The following values are all machine-learning estimates of the named functional's results, rather than calculations or measurements. Some random noise has been added.

Applied to Zn on the Si sublattice at the boundary between Si(110) and a film of TiPt3 (relaxed from COD 1539263) (remark: an idealized interface), ML-predicted r²SCAN gives the minimum segregation energy (interface minus semiconductor interior, at the most favourable site) as -1.8 eV.
According to ML-predicted r²SCAN, the best-site segregation energy (interface minus semiconductor interior) for the Mn_i defect located at the Si(110)/Y2Au (relaxed from COD 2018284) boundary (remark: an idealized interface) equals -1.9 eV.
The ML-predicted r²SCAN number for the dopant segregation energy (positive if the dopant prefers the semiconductor interior to every interface site) of a single Pt interstitial at the interface of Ge(100) with an overlayer of a-Lu0.8Nb0.2O1.7 (remark: an idealized interface; a learned potential made the glass) is -0.60 eV.
Note on one Ti atom in an interstitial position at the interface of Si(100) with an overlayer of YGa6 (remark: an idealized interface): segregation energy (final minus initial energy as the dopant leaves the semiconductor interior for the best interface site) with ML-predicted r²SCAN is -0.6 eV.
Turning to substitutional P at the interface of SiGe(100) with an overlayer of Ru2Si (remark: an idealized interface), the ML-predicted r²SCAN segregation energy (minimum dopant energy over interface sites minus its energy within the semiconductor) amounts to -1.4 eV.
The value we adopt for the ML-predicted r²SCAN segregation energy (best interface site versus semiconductor bulk, negative values favour pile-up) of one Nb atom in an interstitial position at the interface between ZrGe and Si(111) (remark: an idealized interface) is -1.6 eV.
For the segregation energy (final minus initial energy as the dopant leaves the semiconductor interior for the best interface site) of a single Te atom replacing Si at the boundary between Si(100) and a film of a-Sc0.9Hf0.1O1.55 (remark: an idealized interface; a learned potential made the glass), ML-predicted r²SCAN yields -1.0 eV.
